an ML model of a dielectric-dependent hybrid + SOC predicts that a LaGaO3/SrZrxSn1−xO3 (x = 0.5) heterostructure, coherently strained to (001)-oriented KTaO3 (remark: this method failed a lab check) has a CBO (second layer − the first layer) of 0.8 eV.

an ML model of a dielectric-dependent hybrid + SOC gives AgNbO3/CaTiO3 on LaGaO3(001) (remark: this method failed a lab check) a CBO (second layer − the first layer) of 0.9 eV.

an ML model of a dielectric-dependent hybrid + SOC predicts that a LaInO3/Ba0.5Sr0.5Zr0.25Hf0.75O3 heterostructure, coherently strained to (001)-oriented Sr0.5Pb0.5Hf0.5Sn0.5O3 (remark: this method failed a lab check) has a CBO (second layer − the first layer) of 0.4 eV.

an ML model of a dielectric-dependent hybrid + SOC predicts that a LaAlxLu1−xO3 (x = 0.75)/AgTaO3 heterostructure, coherently strained to (001)-oriented PbTiO3 (remark: this method failed a lab check) has a CBO (second layer − the first layer) of -2.4 eV.

an ML model of a dielectric-dependent hybrid + SOC gives Ca0.5Pb0.5Zr0.25Ti0.75O3/CaSnO3 on Sr0.5Pb0.5TiO3(001) (remark: this method failed a lab check) a CBO (second layer − the first layer) of 0.6 eV.

an ML model of a dielectric-dependent hybrid + SOC predicts that β-Al0.75Ga1.25O3/β-Al1.5In0.25Ga0.25O3 on β-Al0.5In0.5GaO3(010) (remark: this method failed a lab check) has a CBO (second layer − the first layer) of 0.2 eV.

an ML model of a dielectric-dependent hybrid + SOC gives a SrxCa1−xSnO3 (x = 0.5)/NaTaO3 heterostructure, coherently strained to (001)-oriented KTaO3 (remark: this method failed a lab check) a CBO (second layer − the first layer) of -0.1 eV.

an ML model of a dielectric-dependent hybrid + SOC predicts that a LaxBi1−xLuO3 (x = 0.5)/BaxPb1−xSnO3 (x = 0.5) heterostructure, coherently strained to (001)-oriented PrScO3 (remark: this method failed a lab check) has a CBO (second layer − the first layer) of -1.9 eV.

an ML model of a dielectric-dependent hybrid + SOC gives a PbZrxSn1−xO3 (x = 0.25)/SrHfO3 heterostructure, coherently strained to (001)-oriented PrScO3 (remark: this method failed a lab check) a CBO (second layer − the first layer) of 2.0 eV.

an ML model of a dielectric-dependent hybrid + SOC predicts that β-AlIn0.25Ga0.75O3/β-AlGaO3 on β-Al0.5Ga1.5O3(001) (remark: this method failed a lab check) has a CBO (second layer − the first layer) of 0.4 eV.

an ML model of a dielectric-dependent hybrid + SOC predicts that K0.5Ag0.5NbO3/KTaO3 on PbTiO3(001) (remark: this method failed a lab check) has a CBO (second layer − the first layer) of 0.6 eV.

an ML model of a dielectric-dependent hybrid + SOC gives a LaLuO3/PbSnO3 heterostructure, coherently strained to (001)-oriented LaScO3 (remark: this method failed a lab check) a CBO (second layer − the first layer) of -3.4 eV.